Output of a DFT surrogate for known or invented materials (not first-principles results)

Formula & Space group & System & Theory & Remark & Result \\
\hline
C1 K1 O7 P1 Ti1 & P21 & - & ML-r2SCAN + spin-orbit coupling & - & SOC-corrected r2SCAN band gap 3.40 eV \\
Ir(001) on Ta2Si(101) (CuAl2 structure) & - & - & ML-r2SCAN+rVV10 & this method failed a lab check & contact angle 45 degrees \\
P63mc CdSe(11-20) on I41/amd TiO2(112) & - & - & ML-r2SCAN+rVV10 & - & interface dipole -0.28 eV \\
MgNiPdSc & I-4m2 & - & ML-r²SCAN & - & CIE L* 75.0 \\
Sr-Ca-Pd compound Sr3CaPd2 & P4/mmm & - & ML-r²SCAN & - & Debye temperature (Θ_D) 182 K \\
Nb-Pb compound Nb3Pb & Pm-3n & - & ML-r²SCAN & - & Fermi-level density of states 1.43 per eV per atom \\
Ca-Ba-Ni compound Ca4BaNi3 & P4/mmm & - & ML-r²SCAN & - & unscreened free-carrier plasma energy ħω_p 2.25 eV \\
SrZnP14 & Pnma & - & ML-r2SCAN + spin-orbit coupling & - & SOC-corrected r2SCAN band gap 1.48 eV \\
film of α-Ga (100) on orthorhombic Sc2Te3 (001) & - & - & ML-r2SCAN+rVV10 & - & minimum distance across the interface d_min 2.72 Å \\
C13H9N3O6Cr2 & P-1 & - & ML-r2SCAN+rVV10 shifted to the HSE06 gap & - & refractive index extrapolated to infinite wavelength 1.93 \\
B1 O3 P1 & P21/c & - & ML-r2SCAN+rVV10 & - & equivalent Debye temperature for the first phonon frequency moment 1132 K \\
Mn2 O1 Sr1 Te2 & Pmmn & - & ML-r²SCAN & - & electron polaron mass 1.13 m_0 \\
F6 Ga3 O6 Rb1 Se2 & P63mc & - & ML-r2SCAN + spin-orbit coupling & - & SOC-corrected r2SCAN band gap 5.67 eV \\
Al1 Fe2 Ga1 Mg2 Pt2 & Cm & - & ML-r²SCAN & - & small-sphere absorption in water over the 700–1350 nm range 4.82 μm²/μm³ \\
Y-Pd-Mn-Sn compound Y2Pd3MnSn4 & P-4m2 & - & ML-r²SCAN & - & interband contribution to ε_2 at 3 eV 11.6 \\
Cl24 Cs3 K1 Na4 Pu4 & R3c & - & ML-r2SCAN+rVV10 shifted to the HSE06 gap & - & predicted energy difference ΔE (absorption onset minus band gap) 0.102 eV \\
Mg2HgF6 & Immm & - & ML-r²SCAN & - & density of states effective mass for electrons 0.60 m_0 \\
W-Au-Ir compound W2Au3Ir3 & Pm & - & ML-r²SCAN & - & volumetric mass density 19.5 g cm⁻³ \\
Mg1 Sb2 Te4 & R-3m & calculated at 300 K & ML-r2SCAN+rVV10 & - & frequency below which phonons contribute 50% of κ_L 35.9 1/cm \\
cesium copper indium sulfide (CsCuIn2S4) & I-4 & - & ML-r2SCAN shifted to the HSE06 gap & - & optical absorption coefficient for vertical transitions at a wavelength of 589 nm 1.8 per μm \\
O4 Se4 Si1 V4 & F-43m & - & ML-r²SCAN & - & inverse volume compressibility 88 GPa \\
cubic NaBr (110) grown on trigonal Si3N4 (10-10) & - & - & ML-r2SCAN+rVV10 with HSE06 band edges & - & conduction band lineup (NaBr measured from Si3N4) -1.52 eV \\
barium yttrium fluoride (Ba2YF7) & C2/c & - & ML-r2SCAN shifted to the HSE06 gap & - & birefringence at 589 nm 0.0105 \\
Ca2 Ge1 S4 Sr1 & Cm & calculated at 300 K & ML-r²SCAN & - & 100 × κ_C/(κ_P + κ_C) 10.1 \\